Q: What does ML-r²SCAN+rVV10 give for K15Na5Ag4P8 (space group P32, No. 145)?
A: The mean electron effective mass is 0.33 electron masses.

Q: What does ML-r2SCAN meta-GGA give for Ce2TiS6 (space group Immm, No. 71)?
A: The mean electron effective mass is 11.2 electron masses.

Task: estimate the ML-r2SCAN meta-GGA result for SrZnF6 (space group P-1, No. 2).
Answer: mean electron effective mass 5.3 electron masses

Task: estimate the ML-r2SCAN meta-GGA result for Be4Al2O7 (space group C2221, No. 20).
Answer: mean electron effective mass 0.51 electron masses

Q: What does ML-r²SCAN+rVV10 give for C14H8Cl2N4 (space group P21/c, No. 14)?
A: The mean electron effective mass is 4.9 electron masses.

Task: estimate the ML-r2SCAN meta-GGA result for CaLaAgS3 (space group P1, No. 1).
Answer: mean electron effective mass 0.78 electron masses

Task: estimate the ML-r²SCAN+U result for CrTiMoO8 (space group P21/m).
Answer: mean electron effective mass 1.88 electron masses

Task: estimate the ML-r²SCAN+rVV10 result for ZnBe2Te3 (space group P63/mmc, No. 194).
Answer: mean electron effective mass 0.40 electron masses

Task: estimate the ML-r2SCAN meta-GGA result for HgTe2O5 (space group Pbcn).
Answer: mean electron effective mass 0.88 electron masses

Task: estimate the ML-HSE06 + SOC result for ordered Sn0.75Ge0.25Se (space group Fdd2, No. 43).
Answer: mean electron effective mass 0.217 electron masses

Task: estimate the ML-r²SCAN+rVV10 result for C9H10Br3NO (space group P-1, No. 2).
Answer: mean electron effective mass 4.8 electron masses

Q: What does ML-r²SCAN+rVV10 give for H5AgO2Se (space group P4/mmm, No. 123)?
A: The mean electron effective mass is 0.37 electron masses.

Q: What does ML-r²SCAN+rVV10 give for C14H12B2O4 (space group P21/c, No. 14)?
A: The mean electron effective mass is 3.9 electron masses.

Q: What does ML-r²SCAN+U give for Li2TaFeNiO6 (space group P21/c, No. 14)?
A: The mean electron effective mass is 11.6 electron masses.

Task: estimate the ML-r2SCAN meta-GGA result for Cu2MnSiS4 (space group Pmn21, No. 31).
Answer: mean electron effective mass 3.4 electron masses

Q: What does ML-r2SCAN meta-GGA give for Tb3ReO7 (space group Amm2)?
A: The mean electron effective mass is 5.4 electron masses.

Q: What does ML-r2SCAN meta-GGA give for Li3Nb3TeO12 (space group P21, No. 4)?
A: The mean electron effective mass is 1.57 electron masses.

Q: What does ML-r²SCAN+rVV10 give for Rb5IBr4 (space group C2/m)?
A: The mean electron effective mass is 0.38 electron masses.

Task: estimate the ML-r²SCAN+rVV10 result for Ag3SbTe2S2 (space group C2, No. 5).
Answer: mean electron effective mass 0.164 electron masses

Task: estimate the ML-r²SCAN+rVV10 result for CsSrNbS4 (space group P21/m, No. 11).
Answer: mean electron effective mass 1.54 electron masses

Task: estimate the ML-r²SCAN+U result for Co2MnO4 (space group P4122, No. 91).
Answer: mean electron effective mass 1.37 electron masses

Q: What does ML-r²SCAN+U give for Mn2(SeO3)F2 (space group Pnma, No. 62)?
A: The mean electron effective mass is 4.0 electron masses.

Task: estimate the ML-r²SCAN+rVV10 result for H34Ru2C24SeS (space group P21, No. 4).
Answer: mean electron effective mass 9.6 electron masses

Q: What does ML-r²SCAN+rVV10 give for MgHgSeS (space group R3m, No. 160)?
A: The mean electron effective mass is 0.116 electron masses.

Q: What does ML-r²SCAN+rVV10 give for RbKIn2Cl8 (space group I-4, No. 82)?
A: The mean electron effective mass is 0.62 electron masses.

Task: estimate the ML-r2SCAN meta-GGA result for Lu2BeO4 (space group C2/m, No. 12).
Answer: mean electron effective mass 0.56 electron masses

Q: What does ML-HSE06 with spin-orbit coupling where it matters, over all directions give for ZnZrN2 (space group P3m1, No. 156) (carriers: electrons)?
A: The mean electron effective mass is 1.23 electron masses.

Task: estimate the ML-r2SCAN meta-GGA result for AlTaWO7 (space group P21/c, No. 14).
Answer: mean electron effective mass 1.39 electron masses

Q: What does ML-r2SCAN meta-GGA give for SrNdAgS3 (space group Pmn21)?
A: The mean electron effective mass is 0.73 electron masses.

Q: What does ML-r²SCAN+U give for Li4MnGeO6 (space group C2, No. 5)?
A: The mean electron effective mass is 5.6 electron masses.

Task: estimate the ML-r²SCAN+rVV10 result for C14H10ClP (space group P21, No. 4).
Answer: mean electron effective mass 5.1 electron masses

Q: What does ML-r²SCAN+U give for BaFeOsO6 (space group P312)?
A: The mean electron effective mass is 2.9 electron masses.